* melt-quenched amorphous SiZrCaAlON (24.3 at.% Si, 6.8 at.% Zr, 3.8 at.% Ca, 3 at.% Al, 44.6 at.% O and 17.4 at.% N): ML-r2SCAN+rVV10 (remark: a learned potential made the glass) E 112 GPa
* monoclinic In1 Lu1 Mg1 O4 [P2/m]: ML-r²SCAN E_f -2.84 eV/atom
* orthorhombic Al2 Au1 Ge1 [Cmcm]: ML-r²SCAN incompressibility 95 GPa
* film of Cd3Pb on a-HfO2: ML-r²SCAN (remark: a learned potential made the glass) rigid work of separation 0.44 J/m2
* triclinic Fe2 K1 Nb3 O11 V1 [P1]: ML-r2SCAN+U shear modulus 53 GPa
* LiRhO2(10-14)/orthorhombic SrZrO3(010) heterojunction: ML-r2SCAN+rVV10 with HSE06 band edges VBO (LiRhO2 relative to SrZrO3) 1.50 eV
* monoclinic Ag1 Cu1 F3 [P2_1/c]: ML-r2SCAN+U and HSE06 εs 7.6
* film of crystalline Nb3Ru on a-ZrO2: ML-r²SCAN (remark: a learned potential made the glass) rigid work of separation 3.33 J/m2
* monoclinic C3 O2 Zr8(51-1) surface [C2/m]: ML-r²SCAN workfunction 3.35 eV
* melt-quenched amorphous Zn-H (46 at.% H, balance Zn, mass density 1.896 g cm⁻³): ML-r2SCAN+rVV10 (remark: a learned potential made the glass) energy of formation from the elements 0.07 eV/atom
* tetragonal Br1 Cd1 H1 [P4/nmm]: ML-r²SCAN high-frequency dielectric constant 4.34
* Mn8Co2C [P4/mmm], (105) surface: ML-r²SCAN surface formation energy 1.94 J/m2